Within ML-DFT-r2SCAN, KTcF8 [P4/nmm] is found to have a conduction-band effective mass of 10.2 m_e.

Within ML-r2SCAN+rVV10, C14H10FPO2 [P2_1] is found to have a conduction-band effective mass of 6.5 m_e.

Within ML-DFT-r2SCAN, CaCdZrTiO6 [P4_2] is found to have a conduction-band effective mass of 1.20 m_e.

Cs5Rb4ErHgCl14 [Cmmm] was studied in ML-r2SCAN+rVV10, where its conduction-band effective mass equals 1.07 m_e.

Within ML-r2SCAN+rVV10, LiBaYCl6 [P-31c] is found to have a conduction-band effective mass of 4.3 m_e.

Within ML-r2SCAN+U, CoGaAl2O6 [P2/c] is found to have a conduction-band effective mass of 4.9 m_e.

Within ML-r2SCAN+rVV10, H14C11S8 [Cm] is found to have a conduction-band effective mass of 3.6 m_e.

SrGa(BO3)F2 [P-62c] was studied in ML-DFT-r2SCAN, where its conduction-band effective mass equals 0.50 m_e.